Estimates from a network trained on simulations for known or invented materials (not simulated directly).

According to ML-r2SCAN+rVV10 with HSE06 band edges, bcc Nb (111) on orthorhombic YCuS2 (100) (remark: this method failed a lab check) has a Φ_Bn of 0.71 eV.

At the ML-r2SCAN+rVV10 with HSE06 band edges level, cubic TiN (100) on monoclinic Mg3P2O8 (011) (remark: this method failed a lab check) shows a Φ_Bn of 1.58 eV.

At the ML-r2SCAN+rVV10 with HSE06 band edges level, I4/mmm NbGa3(001) on Fm-3m CaSe(100) (remark: this method failed a lab check) shows a Φ_Bn of 0.95 eV.

At the ML-r2SCAN+rVV10 with HSE06 band edges level, I4/mmm Pt2Si(101) on I4/mmm Ca2ZnSb2(110) (remark: this method failed a lab check) shows a Φ_Bn of 0.30 eV.

According to ML-r2SCAN+rVV10 with HSE06 band edges, rhombohedral Ni3Se2 (10-11) on orthorhombic RuP2 (101) (remark: this method failed a lab check) has a Φ_Bn of 0.54 eV.

According to ML-r2SCAN+rVV10 with HSE06 band edges, hexagonal Ta2AlC (0001) on cubic LaAlO3 (110) (remark: this method failed a lab check) has a Φ_Bn of 0.59 eV.

According to ML-r2SCAN+rVV10 with HSE06 band edges, Pm-3m Ni3Ge(100) on Pmc21 AlInN2(100) [wurtzite (11-20)] (remark: this method failed a lab check) has a Φ_Bn of 0.76 eV.

At the ML-r2SCAN+rVV10 with HSE06 band edges level, pyrite-type CuS2 (110) on tetragonal Ca4As2O (001) (remark: this method failed a lab check) shows a Φ_Bn of 1.60 eV.